Compound & Space group & Theory & Highest shear-mode piezoelectric charge coefficient [pC/N] \\
\hline
cubic HgLiN & F-43m & ML-r2SCAN meta-GGA & 3.8 \\
MgCdHg2S4 & Pm & ML-r2SCAN+rVV10 and r2SCAN & 24.5 \\
cubic AlPtTa & F-43m & ML-r2SCAN meta-GGA & 2.97 \\
tetragonal AgBiTe2 & P-421m & ML-r2SCAN+rVV10 and r2SCAN & 29.0 \\
CaIn2HfO6 & R3 & ML-r2SCAN meta-GGA & 4.6 \\
MgInPSe & R3m & ML-r2SCAN meta-GGA & 4.2 \\
orthorhombic GaLaSr2O5 & Cmc21 & ML-r2SCAN meta-GGA & 9.4 \\
triclinic Ta4La5O16 & P1 & ML-r2SCAN+U and PBEsol+U & 11.6 \\
triclinic HgAl10As6Se7 & P1 & ML-r2SCAN+rVV10 and r2SCAN & 5.0 \\
Mg4PoTeSe2 & Cm & ML-r2SCAN+rVV10 and r2SCAN & 11.4 \\
rhombohedral Cd2SiGeP4 & R3 & ML-r2SCAN meta-GGA & 2.75 \\
monoclinic Ca2TeSe5 & Cm & ML-r2SCAN+rVV10 and r2SCAN & 22.4 \\
rhombohedral InZnPS & R3m & ML-r2SCAN meta-GGA & 1.67 \\
trigonal MnLaSbO6 & P312 & ML-r2SCAN+U and HSE06 & 9.0 \\
AsSF & P21 & ML-r2SCAN+rVV10 and r2SCAN & 19.4 \\
Li3MoO3F3 & R3 & ML-r2SCAN meta-GGA & 17.4 \\
cubic C3H3AgMnO6 & P213 & ML-r2SCAN+U+rVV10 and HSE06 & 12.8 \\
SrB3O5(OH) & Pna21 & ML-r2SCAN meta-GGA & 6.4 \\
rhombohedral V3AsP6O24 & R3 & ML-r2SCAN meta-GGA & 9.1 \\
tetragonal InMg2CuSe4 & I-42m & ML-r2SCAN meta-GGA & 7.6 \\
Cd2Ga3P3Se2 & Imm2 & ML-r2SCAN+rVV10 and r2SCAN & 3.5 \\
tetragonal Ga2AgPSe2 & I-4m2 & ML-r2SCAN+rVV10 and r2SCAN & 3.9 \\
orthorhombic TiCdAg2S4 & Pmn21 & ML-r2SCAN+rVV10 and r2SCAN & 22.3 \\
monoclinic CrFe3O6 & Pc & ML-r2SCAN+U and HSE06 & 5.5 \\